All values below are estimates from a machine-learned model of what the named method would give, not calculations or measurements. Some random noise has been added.

At the estimated r²SCAN level, the interface segregation energy (referenced to the dopant inside the semiconductor, negative if the best interface site attracts it) for an extra ruthenium atom between lattice sites at an interface site in the TiSi/Ge(111) stack (remark: an idealized interface) is -2.2 eV.
Within the estimated HSE approximation, the pair stabilization energy (energy saved by combining two neutral defects into a neutral complex) for the first-neighbour pair formed by the Hf_Te substitutional defect and an extra niobium atom on the monolayer in monolayer MoTe₂ takes the value 0.8 eV.
Using estimated HSE, we find that the association energy (neutral defects, energy released on pairing) for a complex of lanthanum on the tungsten site and scandium at an interstitial site in 2H-tungsten(IV) selenide is 2.11 eV.
When the Sc₅Si₃ (Mn5Si3 type)/SiGe(100) heterointerface hosting interstitial cobalt (remark: an idealized interface) is treated with estimated r²SCAN, the interface segregation energy is -2.0 eV.
The estimated r2SCAN+rVV10 result for the relaxed separation work of the Sc(0001)/TiSi-terminated Ti₅Si₃(0001) interface after the addition of 2.1 boron atoms per square nanometre (remark: this method has passed no lab check, and failed one on pairs that react) is 3.7 J/m².
[estimated HSE] The pair binding strength (energy by which the neutral pair lies below its separate neutral constituents) for one strontium atom in place of a host Mo atom and an adsorbed sodium atom on neighbouring sites in monolayer MoSe₂ is 2.4 eV.
For the Be_Si substitutional defect at the junction of TaB₂ and SiGe(110) (remark: an idealized interface), the estimated r²SCAN minimum segregation energy (interface minus semiconductor interior, at the most favourable site) is -1.3 eV.
The estimated r²SCAN number for the interfacial segregation energy (energy at the preferred interface site, taking the semiconductor interior as zero) of aluminum on the Si sublattice where a-Al₂Hf₂O₇ meets Si(100) (remark: an idealized interface; a learned potential made the glass) is -1.1 eV.
Estimated binding energy for neutral defects (positive = bound) for a complex of Cu substituting for Ge and Li substituting for Ge in zinc blende SiGe (No. 216, an ordered alloy) (estimated HSE): 0.6 eV.
For reference, the estimated HSE stepwise interstitial binding energy for a complex of one vacancy and three Bi on adjoining lattice sites in diamond-cubic germanium (Fd-3m) with tantalum at an interstitial site attached (remark: all defects neutral) is 1.3 eV.
